Machine-learning estimates, not calculations

When the Ta₂C (01-11) [P-3m1]/Ir₃Ge₇ (110) [Im-3m] interface is calculated with ML-predicted r2SCAN+rVV10, the ideal work of separation is 3 J/m2.

When the TiGa₃ (001) [I4/mmm]/ZnAs (100) [Pbca] interface is calculated with ML-predicted r2SCAN+rVV10 (remark: this method failed a lab check: work of separation), the ideal work of separation is 1.62 J/m2.

When the Co (10-10) [P6₃/mmc]/Ni₃Si (100) [Pm-3m] interface is calculated with ML-predicted r2SCAN+rVV10, the ideal work of separation is 4.59 J/m2.

We ran ML-predicted r2SCAN+rVV10 on the Nb₂AlC (0001) [P6₃/mmc]/InSe (0001) [R3m] interface (remark: this method failed a lab check: work of separation) and found that its ideal work of separation is 2.23 J/m2.

When the YPt₂ (100) [Fd-3m]/HgIn (10-14) [R-3m] interface is calculated with ML-predicted r2SCAN+rVV10, the ideal work of separation is 2.35 J/m2.

When I4/mmm Pt2Si(100) on Cmcm ZrGe2(010) is calculated with ML-predicted r2SCAN+rVV10, the ideal work of separation is 3.09 J/m2.

We ran ML-predicted r2SCAN+rVV10 on the Au (111) [Fm-3m]/CdS (111)B [F-43m] interface (remark: this method failed a lab check: work of separation) and found that its ideal work of separation is 0.79 J/m2.

When the Ir₂Si (010) [Pnma]/Tm (0001) [P6₃/mmc] interface is calculated with ML-predicted r2SCAN+rVV10, the ideal work of separation is 4.65 J/m2.

We ran ML-predicted r2SCAN+rVV10 on the AlTi₄N₃ (0001) [P6₃/mmc]/PrH₂ (111) [Fm-3m] interface and found that its ideal work of separation is 2.41 J/m2.

We ran ML-predicted r2SCAN+rVV10 on the HfB₂ (0001) [P6/mmm]/ScSi (111) [Cmcm] interface and found that its ideal work of separation is 3.74 J/m2.

We ran ML-predicted r2SCAN+rVV10 on the NbN (100) [Fm-3m]/Te₂SO₇ (010) [Pmn2₁] interface (remark: this method failed a lab check: work of separation) and found that its ideal work of separation is 0.9 J/m2.

We ran ML-predicted r2SCAN+rVV10 on the CoAl (110) [Pm-3m]/InGaP₂ (100) [P-4m2] [zincblende (110)] interface (remark: this method failed a lab check: work of separation) and found that its ideal work of separation is 2.19 J/m2.

We ran ML-predicted r2SCAN+rVV10 on the BaBiO₃ (111) [C2/m]/SnTe (110) [Fm-3m] interface and found that its ideal work of separation is 1.14 J/m2.

When P-3m1 TiTe2(0001) on R-3 La4Ti3O12(0001) is calculated with ML-predicted r2SCAN+rVV10 (remark: this method failed a lab check: work of separation), the ideal work of separation is 0.35 J/m2.

When the SmRh (111) [Pm-3m]/NaBr (100) [Fm-3m] interface is calculated with ML-predicted r2SCAN+rVV10 (remark: this method failed a lab check: work of separation), the ideal work of separation is 0.64 J/m2.

We ran ML-predicted r2SCAN+rVV10 on Ni(001) on PdSi(111) (MnP structure) (remark: this method has passed no lab check, and failed one on pairs that react) and found that its ideal work of separation is 4.17 J/m2.

We ran ML-predicted r2SCAN+rVV10 on P-3m1 Ag2F(10-10) on P63/mmc Ti2GaN(0001) and found that its ideal work of separation is 4.15 J/m2.

When the CuAu (110) [P4/mmm]/Zr₂Si (101) [I4/mcm] interface is calculated with ML-predicted r2SCAN+rVV10, the ideal work of separation is 3.38 J/m2.

We ran ML-predicted r2SCAN+rVV10 on the TaN (100) [Fm-3m]/HgI₂ (001) [P4₂/nmc] interface (remark: this method failed a lab check: work of separation) and found that its ideal work of separation is 0.81 J/m2.

We ran ML-predicted r2SCAN+rVV10 on I4/m Ti5Te4(110) on Pnma InSbS3(001) (remark: this method failed a lab check: work of separation) and found that its ideal work of separation is 0.53 J/m2.

We ran ML-predicted r2SCAN+rVV10 on the Ni₃Sn₄ (001) [C2/m]/BeS (110) [F-43m] interface (remark: this method failed a lab check: work of separation) and found that its ideal work of separation is 0.52 J/m2.

We ran ML-predicted r2SCAN+rVV10 on the Mo (100) [Im-3m]/CoSn (10-10) [P6/mmm] interface and found that its ideal work of separation is 3.92 J/m2.

We ran ML-predicted r2SCAN+rVV10 on the CoGe (001) [C2/m]/AlP (110) [F-43m] interface (remark: this method failed a lab check: work of separation) and found that its ideal work of separation is 2.13 J/m2.

When the NiGe (011) [Pnma]/Ir₂Si (001) [Pnma] interface is calculated with ML-predicted r2SCAN+rVV10, the ideal work of separation is 2.89 J/m2.

We ran ML-predicted r2SCAN+rVV10 on the YSb (100) [Fm-3m]/DyNiSb (100) [F-43m] interface (remark: this method failed a lab check: work of separation) and found that its ideal work of separation is 1.87 J/m2.

We ran ML-predicted r2SCAN+rVV10 on the TeO₂ (100) [P4₁2₁2]/Si₂N₂O (110) [Cmc2₁] interface and found that its ideal work of separation is 1.26 J/m2.

We ran ML-predicted r2SCAN+rVV10 on the Si₃Ge (112) [P-4m2] [diamond structure (110)]/Bi₂In₄S₉ (100) [P2₁/m] interface and found that its ideal work of separation is 1 J/m2.

We ran ML-predicted r2SCAN+rVV10 on Fm-3m InTe(111) on Pm-3m MgPd(110) and found that its ideal work of separation is 1.41 J/m2.

When the Tc (10-11) [P6₃/mmc]/Zr₂Ni (101) [I4/mcm] interface is calculated with ML-predicted r2SCAN+rVV10, the ideal work of separation is 4.9 J/m2.

We ran ML-predicted r2SCAN+rVV10 on the TiAl (110) [P4/mmm]/ScB₂ (10-11) [P6/mmm] interface and found that its ideal work of separation is 3.16 J/m2.

We ran ML-predicted r2SCAN+rVV10 on the ZrB₁₂ (110) [Fm-3m]/LaZn (110) [Pm-3m] interface and found that its ideal work of separation is 3.53 J/m2.

When the YSi (001) [Cmcm]/ZrW₂ (100) [Fd-3m] interface is calculated with ML-predicted r2SCAN+rVV10, the ideal work of separation is 3.44 J/m2.